Predictions of a model fitted to DFT for real and hypothetical materials:

ML-HSE06 run on Ba₃SnS₄ (space group I4/mmm), (101) surface, from the bulk band edges finished: ionization potential = 4.00 eV